## 1L-h-BN on a HfSiS electrode
ML-r2SCAN+rVV10 with HSE06 band edges results
remark: this method failed a lab check
Schottky barrier to the conduction band: 3.63 eV

## ordered SrSn0.5Ge1.5P3O12(010) in #8, from the bulk band edges
ML-HSE06 results
ionization potential: 9.30 eV

## SiTeO5 in #4
ML-r²SCAN results
remark: without LO-TO splitting
highest Γ-point phonon frequency: 1078 cm^-1

## monolayer HfS2 on Mg(10-10)
ML-r2SCAN+rVV10 results
rigid work of separation: 0.83 J m⁻²

## crystalline MoW electrode on amorphous HfO2
ML-r²SCAN results
remark: a learned potential made the glass
unrelaxed work of adhesion: 2.62 J m⁻²

## CoY on amorphous SiO2
ML-r²SCAN results
remark: a learned potential made the glass; this method failed a lab check
metal gate effective work function: 3.08 eV

## PrYRu4(111) in #216
ML-r²SCAN results
surface energy σ: 1.66 J m⁻²

## calcium metaphosphate in #15, evaluated at temperature T = 300 K
ML-r²SCAN results
isotope-pure lattice thermal conductivity (LTC): 2.05 W/(m K)